{"formula": "Ir(111) in contact with BaF₂(111) (fluorite structure)", "xc": "ML-r²SCAN+rVV10", "spacing [Å]": 2.3}